Estimated by a model fitted to DFT

According to ML-HSE06, a complex of substitutional K on the Hf sublattice and substitutional P on the Si sublattice in hafnon (HfSiO4) has a complex binding energy, K_Hf(-3) + P_Si(-1) → K_Hf–P_Si(-4) of -0.16 eV.